| crystal | symmetry | functional | real part ε1 of the complex permittivity for 633 nm light |
|---|---|---|---|
| Nb2AlAu | P4/mmm | ML-DFT-r2SCAN | -2.6 |
| CuPt₂ | P3̄m1, No. 164 | ML-DFT-r2SCAN | -16.2 |
| LaIr5Si2 | Immm | ML-DFT-r2SCAN | -0.2 |
| Rh₉Ni₅Cu₄La₂ | P3m1, No. 156 | ML-DFT-r2SCAN | -10.5 |
| AlPt₆Ca | Cm, No. 8 | ML-DFT-r2SCAN | -5.0 |
| RhPdCd₇Mn₆Nd₂ | P4/mmm, No. 123 | ML-DFT-r2SCAN | -4.6 |
| Ir₈MgLa₃ | R3m, No. 160 | ML-DFT-r2SCAN | -13.3 |
| Rh₃Zn₂₇Sc₃Sr₂ | P6̄2m, No. 189 | ML-DFT-r2SCAN | -9.8 |
| Al₄ScAg | P2/c, No. 13 | ML-DFT-r2SCAN | -7.2 |
| Sc₂GeIr | P3̄m1, No. 164 | ML-DFT-r2SCAN | 1.5 |
| Y₂Ni₄ZrHf | P6̄m2, No. 187 | ML-DFT-r2SCAN | -0.1 |
| ZnVBa₂ | P4/mmm, No. 123 | ML-DFT-r2SCAN | -3.3 |
| Ga₄Nb₂Y | I4/mmm, No. 139 | ML-DFT-r2SCAN | 6.6 |
| ScCoRuGe | F-43m | ML-DFT-r2SCAN | 8.0 |
| SiPt₃Zn | I4/mcm, No. 140 | ML-DFT-r2SCAN | -0.1 |
| Sn₄Zr₂Ca₃ | C2/m, No. 12 | ML-DFT-r2SCAN | 6.0 |
| InRuCoZr | F4̄3m, No. 216 | ML-DFT-r2SCAN | 7.5 |
| Mg6PdTl12 | R-3 | ML-DFT-r2SCAN | -27.6 |
| Pd2Pt3Zn | Pnnm | ML-DFT-r2SCAN | -16.2 |
| Au₃IrMg₄ | Fmm2, No. 42 | ML-DFT-r2SCAN | -13.1 |
| LaCu7Zn5 | Imm2 | ML-DFT-r2SCAN | -14.8 |
| Co₉Ga₄Zn₂Ti₆ | I23, No. 197 | ML-DFT-r2SCAN | 12.7 |
| Pt3FeP | C2/m | ML-DFT-r2SCAN | -1.4 |
| La4SiPTe2 | P2/m | ML-r2SCAN+rVV10 | 6.3 |